Learned estimates of DFT results for possibly hypothetical materials (not first-principles results).

compound, symmetry, case, functional, frequency below which heat is carried (90%) [cm-1]
Y4CrCoTe4O4, P-1, evaluated at temperature T = 300 K, ML-DFT (r2SCAN), 248